Formula	Space group	Case	Method	Remark	Result
La8P3S5	R-3m	-	ML-r²SCAN+rVV10	-	predicted band gap 0.00 eV
Hg3In2Se5S	R3	neutral missing S atom (v_S), S-rich	ML-r²SCAN+rVV10	-	formation energy 1.63 eV
CsLuO2	I-42d	at 300 K	ML-r²SCAN	-	isotopically pure lattice thermal conductivity 1.89 W/(m K)
Nb3V2In3NiC3	P6_3mc	-	ML-r²SCAN	-	plasma frequency 2.59 eV
a-Si0.64N0.26C0.1 (ρ = 2.414 g/cm³)	-	-	ML-r²SCAN+rVV10	a learned potential made the glass	Young's modulus 151 GPa
Nb2CBi2(11-21) surface	P-3m1	-	ML-r²SCAN	-	work function 4.15 eV
amorphous Ca20Co63Fe17 alloy	-	-	ML-r²SCAN	a learned potential made the glass	formation energy 0.12 eV/atom
a-Si0.77B0.14Mg0.09OxNy (N/(N+O) = 0.62)	-	-	ML-r²SCAN with HSE06's shift	a learned potential made the glass; this method failed a lab check	predicted Tauc gap 4.88 eV